Likewise, TlHg3Se2I3 possesses an ML-estimated point of fusion of 689 kelvin.
Likewise, SbTe possesses an ML-estimated point of fusion of 698 kelvin.
Likewise, Cu$_2$SnTe$_4$Be possesses an ML-estimated point of fusion of 1313 kelvin.
Likewise, La2Te possesses an ML-estimated point of fusion of 1870 kelvin.